Estimates from a network trained on simulations for real and hypothetical materials (not first-principles results):

When Ag (100)/SrWO₄ (001) is calculated with ML-r²SCAN+rVV10 with HSE06 band edges (remark: this method failed a lab check), the electron barrier is 1.29 eV.